Machine-learning estimates, not calculations

[ML-predicted r2SCAN+rVV10] orthorhombic Ir₂Si(001)/tetragonal Hf₃Te₂(001): work of separation = 0.97 J/m²
[ML-predicted r2SCAN+rVV10] cubic GeTe(110)/cubic ZnTe(100): work of separation = 0.41 J/m²